Wherever a method is named below, the value is a machine-learned estimate of what it would give, not a calculation or measurement. Some random noise has been added.

Note that the surrogate DFT-HSE06 binding energy E_b for neutral defects (positive if bound) for the carbon-manganese pair (C_i–Mn_i) in wurtzite OZn is about 3.24 eV.
Our surrogate DFT-HSE06 estimate of the E_bind for neutral pair from neutral constituents (positive = bound) for Cl on O's site next to Pt on Ce's site in ceria (CeO2) (Fm-3m) is 1.8 eV.
The surrogate DFT-HSE06 data give the pair binding energy (positive means attraction) for neutral defects for a close oxygen Frenkel pair in anatase titania (I4_1/amd, #141) as about 5.7 eV.
The relaxed work of separation (impurity left on the energetically preferred surface) obtained with surrogate r2SCAN+rVV10 for a layer of Os(0001) on a substrate of Pd2Si(11-21) (Fe2P type) with O at an areal density of 9.4 nm^-2 sandwiched between them (remark: this method has passed no lab check, and failed one on pairs that react) is 2.37 J/m².
Turning to a pair of adjacent defects in monolayer WS2 comprising an extra Ni atom on the monolayer and one As atom in place of a host S atom, the surrogate DFT-HSE06 complex binding energy (sum of the two neutral formation energies minus that of the neutral pair) amounts to 2.12 eV.
At the surrogate DFT-HSE06 level, the total binding energy (neutral cluster relative to all its separate neutral parts, positive if bound) for a dopant-vacancy complex of composition AsZnV in diamond cubic Si is 3.31 eV.
Method: surrogate r2SCAN+rVV10; property: relaxed film-substrate work of separation; structure: the Cr(110)/CaF2(111) (fluorite type) boundary decorated with 0.38 ML of H (remark: this method failed a lab check: a work of adhesion's change between two substrates); value: 0.5 J/m².
Surrogate DFT-HSE06 predicts the E<sub>b</sub> for neutral pair from neutral constituents (energy cost of separating the pair) for a F<sub>Ge</sub>-Ga<sub>Si</sub> pair in zinc blende Si<sub>0.5</sub>Ge<sub>0.5</sub> (modeled as an ordered alloy) to be about 1.4 eV.
Turning to Rh(111)/Si-terminated La2SiO5(010) (X1 oxyorthosilicate type) with a sheet density of 8.1e14 Mn atoms per cm² between film and substrate (remark: not checked against measurements), the surrogate DFT-r2SCAN film-substrate work of separation (including relaxation, with the impurity remaining on the surface where it is more stable) amounts to 1.3 J/m².
Question: For the defect in diamond-cubic Ge (Fd-3m) made by adding Zr at an interstitial site to the BeV complex, what is the interstitial detachment energy (cost of moving the added interstitial far from the cluster, all species neutral) in surrogate DFT-HSE06? Answer: about 3.7 eV.
The surrogate DFT-r2SCAN prediction for the relaxed work of separation (cost per unit area of detaching the film, with the impurity on the more favourable face) of a film of Pt(111) on SrMoO4(001) (scheelite type) with Cl impurities at 1.0e15 cm⁻² at the interface (remark: not checked against measurements) is 0.28 J/m².
With surrogate r2SCAN+rVV10, the work of separation for the CoAl(110)/B-terminated ScB2(0001) (aluminium diboride type) boundary decorated with 3.5e14 O atoms per square centimetre (remark: this method has passed no lab check, and failed one on pairs that react) is about 2.9 J/m².
For one Na atom in an interstitial position at the plane of contact between a-Ga0.7La0.3O1.5 and Si(100) (remark: an idealized interface; a learned potential made the glass), the segregation energy (negative when the best interface site is more stable than a site inside the semiconductor) at the surrogate DFT-r2SCAN level of theory is about -3.69 eV.
The short answer is that the surrogate DFT-HSE06 binding energy (positive if they attract) (between neutral defects) for the H-O pair (H_S–O_i) in zinc blende ZnS (F-43m, no. 216) is about 3.78 eV.
